Surrogate-model predictions

Crystal & Case & Method & Remark & Result \\
\hline
bixbyite Sc$_{2}$O$_{3}$ & Al$_\text{Sc}$–Nb$_\text{Sc}$ & surrogate HSE06 & shallow levels aren't counted & trap level E$_{t}$ − E$_{v}$ (0/-) 5.38 eV \\
4H-SiC & B$_\text{C}$–F$_\text{i}$ & ML-estimated HSE06 & - & E$_{b}$ (energy released on pairing) for (B$_\text{C}$-F$_\text{i}$)$^{2+}$ from B$_\text{C}^{+}$ + F$_\text{i}^{+}$ 2.4 eV \\